Estimates, from a fitted model

ML-estimated dielectric constant
AgInSe1.7S0.3 is 11
Ni2Al2Mn2Sr3O10 is 12
STePt is 24
Zn2Y2Ca4Ge5O19 is 13
PbSiTeO6 is 20
NaK2HI2O7 is 6.9
Al0.75Ga0.25Sb is 13
GdSr2PO6 is 16
Ni1.02Ta2.55Bi0.45O6 is 33
Lu2GeB2O8 is 10
rhombohedral SnPtO3 (space group R-3) is 10
PbSn0.19Ti0.81O3 is 190
K0.4Rb0.6F is 6.2
NiMn2La2S8 is 19
TbLaO3 is 28
Nb4Ca4SrO15 is 43
LiH2ClO5 is 5.7
Ti4Na3CaO12 is 100
FePN3 is 11
Ho3Nb4Co3O19 is 20
Ni2B2O5 is 7.4
PbTi0.16Hf0.84O3 is 110
LaSbO4 is 15
NiBa5Se4O12Cl4 is 9
ZnFeSiO5H is 11
SrCl2O6 (space group Pa-3) is 5.8
cubic NaBaF3 (space group Pm-3m) is 11
trigonal Ho2O2S0.04Se0.96 (space group P-3m1) is 13
Co2.46V0.54O4 is 11
CsTcO4 is 5.6
tetragonal HgCl0.98O0.02 (space group I4/mmm) is 14
Ba3Ce2NdO15Ta3 is 32